Surrogate-model predictions

S migration by the interstitial mechanism in GaSb (F-43m) (zinc-blende, charge +2) was studied in ML-estimated r2SCAN, where its migration barrier equals 1.13 eV. Within estimated r2SCAN, Ru in interstitial configuration carrying total charge +1 in Si2N2O (orthorhombic) is found to have an energy barrier for diffusion (excluding formation) of 0.65 eV. Within ML-estimated r2SCAN, vanadium migration by the interstitial mechanism in C (Fd-3m) (diamond-cubic, charge +2) is found to have a migration barrier of 2.4 eV. Se on N moving with a neighbouring V_N in charge state +2 in β-Si3N4 was studied in ML-HSE06, where its rate-limiting migration barrier equals 5.16 eV. Al(i) in the -1 charge state in silicon was studied in ML-HSE06, where its hopping barrier for long-range diffusion equals 0.91 eV. As(i)(+5) in SnO (tetragonal) was studied in ML-estimated HSE06, where its migration barrier equals 1.33 eV. Within surrogate r2SCAN, the Ca_Cd-V_Cd pair, q = -2 in CdTe (F-43m) (zinc-blende) is found to have a migration barrier of 1.29 eV. Within surrogate HSE06, substitutional Bi on the Si sublattice diffusing with a Si vacancy, q = -2 in SiC (F-43m) (3C) is found to have a migration barrier of 3.81 eV. Within estimated r2SCAN, He_i in TiN (Fm-3m) (rock-salt) is found to have an energy barrier for diffusion (excluding formation) of 0.89 eV. Within estimated HSE06, Zn on the Ti site paired with a Ti vacancy with charge -6 in anatase TiO2 is found to have a migration energy of 2.11 eV. Within ML-predicted r2SCAN, migration of interstitial Hf in Sc2O3 (Ia-3) (bixbyite, charge +4) is found to have a hopping barrier for long-range diffusion of 2.26 eV. Within estimated r2SCAN, Fe_Sn + V_Sn complex carrying total charge -5 in rutile SnO2 is found to have a diffusion barrier of 2.17 eV.